Machine-learning estimates for materials that may not exist (not simulated directly).

| Formula | Space group | Method | Mean lattice thermal conductivity with one isotope of each element at 300 K by the Boltzmann equation in r2SCAN [W/(m K)] |
|---|---|---|---|
| NaSrHfNbO6 | F-43m | ML-r2SCAN | 3.15 |